At the ML-r2SCAN+rVV10 with HSE06 band edges level, a cubic Pd (110)/orthorhombic AlInN2 (100) [wurtzite (11-20)] Schottky contact (remark: this method failed a lab check) shows an electron barrier height of 1.12 eV.
According to ML-r2SCAN+rVV10 with HSE06 band edges, a hexagonal Mg (0001)/tetragonal GeO2 (100) Schottky contact (remark: this method failed a lab check) has an electron barrier height of -0.28 eV.
At the ML-r2SCAN+rVV10 with HSE06 band edges level, R-3m HgIn(01-12) on P42/mnm BeN2O6(100) (remark: this method failed a lab check) shows an electron barrier height of 0.64 eV.
According to ML-r2SCAN+rVV10 with HSE06 band edges, a trigonal PtSe2 (0001)/hexagonal AlN (0001)A Schottky contact, coincidence cell 3 (remark: this method failed a lab check) has an electron barrier height of 2.86 eV.
According to ML-r2SCAN+rVV10 with HSE06 band edges, a trigonal Sb2Te (0001)/hexagonal K3Sb (0001) Schottky contact (remark: this method failed a lab check) has an electron barrier height of 0.52 eV.
At the ML-r2SCAN+rVV10 with HSE06 band edges level, a monoclinic Nb2Se (001)/cubic YNiSb (110) Schottky contact (remark: this method failed a lab check) shows an electron barrier height of 0.27 eV.
According to ML-r2SCAN+rVV10 with HSE06 band edges, a cubic Pt (100)/rhombohedral KPrTe2 (10-11) Schottky contact, coincidence cell 4 (remark: this method failed a lab check; 4f levels left out) has an electron barrier height of 0.88 eV.
At the ML-r2SCAN+rVV10 with HSE06 band edges level, P6/mmm NbB2(10-11) on I-42d MgSiAs2(101) (remark: this method failed a lab check) shows an electron barrier height of 0.88 eV.
At the ML-r2SCAN+rVV10 with HSE06 band edges level, a tetragonal CuAu (001)/monoclinic PrNbO4 (110) Schottky contact (remark: this method failed a lab check; 4f levels left out) shows an electron barrier height of 1.52 eV.
According to ML-r2SCAN+rVV10 with HSE06 band edges, a cubic K (110)/monoclinic SrGeO3 (10-1) Schottky contact (remark: this method failed a lab check) has an electron barrier height of 0.29 eV.
According to ML-r2SCAN+rVV10 with HSE06 band edges, a cubic Ta (100)/orthorhombic MoO3 (100) Schottky contact (remark: this method failed a lab check) has an electron barrier height of 0.18 eV.
At the ML-r2SCAN+rVV10 with HSE06 band edges level, Fd-3m ZrW2(111) on I4/mmm K2UO4(001) (remark: this method failed a lab check) shows an electron barrier height of 0.59 eV.
According to ML-r2SCAN+rVV10 with HSE06 band edges, a tetragonal MnPd (110)/tetragonal Cu2CdGeTe4 (103) Schottky contact, coincidence cell 2 (remark: this method failed a lab check) has an electron barrier height of 0.24 eV.
According to ML-r2SCAN+rVV10 with HSE06 band edges, an orthorhombic Cr3C2 (001)/hexagonal GaN (10-10) Schottky contact (remark: this method failed a lab check) has an electron barrier height of 0.98 eV.
At the ML-r2SCAN+rVV10 with HSE06 band edges level, P-3m1 ZrTe2(0001) on P42/mnm GeO2(100) (remark: this method failed a lab check) shows an electron barrier height of 0.03 eV.
At the ML-r2SCAN+rVV10 with HSE06 band edges level, Pbcn FeAl3Si2(001) on Fm-3m LiH(100) (remark: this method failed a lab check) shows an electron barrier height of 1.27 eV.